- NbPtSi/AlGaN2(0001) Schottky junction: ML-r²SCAN with HSE06 band edges (remark: this method failed a lab check) Ec − EF at the interface 1.70 eV
- Pt3Ga2Si4 (platinum gallium silicide) (space group Pmmn), (010) facet: ML-DFT-r2SCAN E_vac − EF 4.89 eV
- NaTaO3/SrHfO3 on PbZr0.25Hf0.75O3(001): an ML model of a dielectric-dependent hybrid with spin–orbit coupling (remark: this method failed a lab check) conduction-band edge of SrHfO3 above that of NaTaO3 2.05 eV
- amorphous Si0.52Al0.41Ti0.07O1.795: ML-r²SCAN+rVV10 (remark: a learned potential made the glass) modulus of elasticity in tension 87 GPa
- Nb4VGe3 (niobium vanadium germanide) (space group I4/mcm): ML-DFT-r2SCAN estimated band gap 0.00 eV
- Ca2CdZnS4 (space group I-42m): ML-DFT-r2SCAN ε∞ 4.44
- amorphous In0.8Ta0.2O1.7 on InAs: ML-r²SCAN with hybrid band edges (remark: a learned potential made the glass; this method failed a lab check) conduction-band edge of In0.8Ta0.2O1.7 above that of InAs 0.91 eV
- 1L-PbI2 in contact with RuO2(110): ML-r²SCAN+rVV10 work of separation without relaxation 0.29 J/m²
- CoSr2TiO6 (space group Pmm2): ML-r²SCAN+U electron effective mass 1.36 m_e
- Hf4GaSi3 (hafnium gallium silicide) (space group Pmm2): ML-DFT-r2SCAN ħω_p 3.83 eV
- Sb5H6NO3P (space group Pna21): ML-DFT-HSE06 estimated band gap 2.14 eV
- body-centered tetragonal In(110)/trigonal La2O3(0001) interface: ML-r²SCAN+rVV10 with HSE06 band edges (remark: this method failed a lab check) Ec − EF at the interface 2.09 eV
- Sr3RhPd (space group R-3), (11-20) surface: ML-DFT-r2SCAN E_vac − EF 2.37 eV
- amorphous Zr0.51Y0.23Hf0.15Si0.11O1.885: ML-r²SCAN+rVV10 (remark: a learned potential made the glass) dens. 5.74 g/cm3
- Ba8Bi5Te (space group I-4): ML-r²SCAN+rVV10 formation energy -1.31 eV per atom
- amorphous Si0.2Se0.71S0.09: ML-r²SCAN+rVV10 (remark: a learned potential made the glass) modulus of elasticity in tension 11.3 GPa
- Ti2O4F (space group C2/m): ML-r²SCAN+U+rVV10 shear modulus μ 51 GPa
- interface between TiN(001) and LaOBr(001) (matlockite structure): ML-r²SCAN+rVV10 with HSE06 band edges Ec − EF at the interface 0.48 eV
- HgCu2GeSeS3 (space group Cm), I-on-S substitution: ML-DFT-HSE06 (remark: further charges may be stable) trap level Et − Ev (0/+) 0.92 eV
- NaNbO3 (sodium niobium oxide) (space group R-3m): ML-DFT-r2SCAN r2SCAN-calculated ε_inf 3.88
- Sn5CaB3F29 (space group C2/c): ML-DFT-r2SCAN bulk modulus B0 15.4 GPa
- BaZrF6 (space group Cmme), O on F's site: ML-r²SCAN with HSE06 band edges (remark: further charges may be stable) trap level Et − Ev (−/0) 3.69 eV
- Hg0.0625Zn0.6875Cd0.25Se–Al0.875Ga0.125As heterointerface, strained to Hg0.4375Cd0.5625S (001): ML-HSE06 with spin–orbit coupling (remark: this method failed a lab check) conduction-band edge of Al0.875Ga0.125As above that of Hg0.0625Zn0.6875Cd0.25Se 0.51 eV
- ScTi5C6 (scandium titanium carbide) (space group C2/m): ML-DFT-r2SCAN estimated band gap 0.00 eV